ML-HSE06 gives a carbon-on-phosphorus substitution in In<sub>4</sub>AsP<sub>3</sub> (P-43m, cubic) (remark: further charges may be stable) an acceptor ionization energy (0/-) of 0.0 eV. ML-r2SCAN with HSE06 band edges predicts that a gold-on-phosphorus substitution in MnP<sub>4</sub> (manganese tetraphosphide) (P-1, triclinic) (remark: further charges may be stable) has an acceptor ionization energy (0/-) of 0.7 eV. ML-HSE06 predicts that a nitrogen-on-oxygen substitution in BaMoO<sub>4</sub> (barium molybdate) (I4<sub>1</sub>/a, tetragonal) (remark: further charges may be stable) has an acceptor ionization energy (0/-) of 2.6 eV. ML-HSE06 gives As on Te's site in SrLaSbTe (R3m) (remark: further charges may be stable) an acceptor ionization energy (0/-) of 0.0 eV. ML-DD-RSH-CAM gives a sulfur vacancy in Cd<sub>8</sub>Si<sub>8</sub>Ag<sub>16</sub>Te<sub>24</sub>SeS<sub>7</sub> (P1, triclinic) (remark: further charges may be stable) an acceptor ionization energy (0/-) of 1.3 eV. ML-HSE06 gives zinc on the sulfur site in MgZnS<sub>2</sub> (P-4m2, tetragonal) (remark: further charges may be stable) an acceptor ionization energy (0/-) of 3.4 eV. ML-r2SCAN with HSE06 band edges gives a magnesium-on-boron substitution in Ba<sub>7</sub>Zr(BO<sub>3</sub>)<sub>6</sub> (R-3, rhombohedral) (remark: further charges may be stable) an acceptor ionization energy (0/-) of 1.4 eV. ML-r2SCAN with HSE06 band edges predicts that a nitrogen-on-oxygen substitution in BaGeTeO<sub>6</sub> (P312, trigonal) (remark: further charges may be stable) has an acceptor ionization energy (0/-) of 3.0 eV. ML-r2SCAN with HSE06 band edges predicts that a copper-on-beryllium substitution in zinc-blende beryllium telluride (remark: further charges may be stable) has an acceptor ionization energy (0/-) of 0.6 eV. ML-HSE06 gives an arsenic-on-sulfur substitution in MgCd<sub>2</sub>Se<sub>2</sub>S (Cmc2<sub>1</sub>, orthorhombic) (remark: further charges may be stable) an acceptor ionization energy (0/-) of 1.2 eV. ML-r2SCAN+rVV10 with HSE06 band edges predicts that cadmium on the selenium site in MgCdSe<sub>2</sub> (P-4m2, tetragonal) (remark: further charges may be stable) has an acceptor ionization energy (0/-) of 2.6 eV. ML-r2SCAN with HSE06 band edges gives Li on Zn's site in BaZn2Si2O7 (Cmcm) (remark: further charges may be stable) an acceptor ionization energy (0/-) of 1.5 eV. ML-r2SCAN with HSE06 band edges predicts that Na on Rb's site in RbNaO (I4/mmm) (remark: further charges may be stable) has an acceptor ionization energy (0/-) of 3.3 eV. ML-r2SCAN with HSE06 band edges gives a lithium-on-zinc substitution in Zn<sub>4</sub>SeS<sub>3</sub> (P-43m, cubic) (remark: further charges may be stable) an acceptor ionization energy (0/-) of 0.3 eV. ML-r2SCAN with HSE06 band edges predicts that a rubidium vacancy in Rb<sub>3</sub>MgH<sub>5</sub> (I4/mcm, tetragonal) (remark: further charges may be stable) has an acceptor ionization energy (0/-) of 1.2 eV. ML-HSE06 predicts that a silicon vacancy in AgCuCdSiSe<sub>4</sub> (Pc, monoclinic) (remark: further charges may be stable) has an acceptor ionization energy (0/-) of 0.9 eV.